Rough figures, taken from calculations and perturbed at random

compound & symmetry & case & functional & remark & result \\
\hline
rutile TiO2 & P42/mnm & Al on Ti's site next to F on O's site & approximate hybrid DFT (HSE06) & sensitive to the host's soft mode & transition level above valence band (+1/0) -0.05 eV \\
A-type La$_2$O$_3$ & - & N-vacancy pair (N$_{O}$–V$_{O}$) & approximate hybrid DFT (HSE06) & a level of N_O–v_O may be missing & transition level above valence band (+1/0) 3.62 eV \\
4H-SiC & - & Mg-vacancy pair (Mg$_{Si}$–V$_{Si}$) & approximate hybrid DFT (HSE06) & Mg_Si–v_Si(+2) can rearrange into a lower defect; Mg_Si–v_Si can rearrange into a lower defect; at or just beyond a band edge in HSE06 & transition level above valence band (+2/+1) 0.29 eV \\
ZrHfO$_4$ & Pc & Al-N pair (Al$_{Zr}$–N$_{O}$), atomically ordered alloy & approximate hybrid DFT (HSE06) & - & transition level above valence band (+1/-1) 2.64 eV \\
zinc-blende GaAs & F$\bar{4}$3m & B-vacancy pair (B$_{Ga}$–V$_{Ga}$) & approximate hybrid DFT (HSE06) & B_Ga–v_Ga can rearrange into a lower defect & transition level above valence band (-2/-3) 0.86 eV \\
zinc-blende GaP & - & O-Zn pair (O$_{P}$–Zn$_{Ga}$) & approximate hybrid DFT (HSE06) & - & transition level above valence band (0/-2) 1.83 eV \\
alpha-quartz SiO2 & P3221 & C on O's site next to Sn on Si's site & approximate hybrid DFT (HSE06) & C_O–Sn_Si(+2) may not be converged; the host may rearrange around C_O–Sn_Si(+2) & transition level above valence band (+2/0) 3.38 eV \\
monoclinic ZrO$_2$ & P2$_1$/c & N-Y pair (N$_{O}$–Y$_{Zr}$) & approximate hybrid DFT (HSE06) & - & transition level above valence band (+1/-2) 1.72 eV \\
β-Ga$_2$O$_3$ & - & Li-Li pair (Li$_{Ga}$–Li$_{Ga}$) & approximate hybrid DFT (HSE06) & Li_Ga–Li_Ga(-4) may not be converged & transition level above valence band (-3/-4) 2.6 eV \\
wurtzite AlN & - & Li-Li pair (Li$_{Al}$–Li$_{Al}$) & approximate hybrid DFT (HSE06) & the host may rearrange around Li_Al–Li_Al(0); Li_Al–Li_Al can rearrange into a lower defect & transition level above valence band (0/-1) 1.94 eV \\
β-Si3N4 & P63/m & Si on N's site & approximate hybrid DFT (HSE06) & - & transition level above valence band (+2/+1) 0.15 eV \\
m-HfO$_2$ & - & Mg on the Hf site (Mg$_{Hf}$) & approximate hybrid DFT (HSE06) & - & transition level above valence band (0/-2) 1.13 eV \\
alpha-Al$_2$O$_3$ & - & La-Zn pair (La$_{Al}$–Zn$_{Al}$) & approximate hybrid DFT (HSE06) & the host may rearrange around La_Al–Zn_Al(+2) & transition level above valence band (+2/+1) 0.15 eV \\
cassiterite (SnO$_2$) & - & N-vacancy pair (N$_{O}$–V$_{O}$) & approximate hybrid DFT (HSE06) & at or just beyond a band edge in HSE06 & transition level above valence band (+1/-1) 2.68 eV \\
cuprite Cu$_2$O & - & Cl-Cl pair (Cl$_{O}$–Cl$_{O}$) & approximate hybrid DFT (HSE06) & - & transition level above valence band (+1/0) 0.79 eV \\
wurtzite GaN & P6$_3$mc & C-P pair (C$_{Ga}$–P$_{N}$) & approximate hybrid DFT (HSE06) & C_Ga–P_N(+5) may not be converged; C_Ga–P_N(+1) can rearrange into a lower defect; C_Ga–P_N can rearrange into a lower defect & transition level above valence band (+5/+1) 0.15 eV \\
diamond cubic Si & Fd-3m & Te on Si's site next to interstitial C & approximate hybrid DFT (HSE06) & the host may rearrange around Te_Si–C_i(+1); the host may rearrange around Te_Si–C_i(0) & transition level above valence band (+1/0) 0.8 eV \\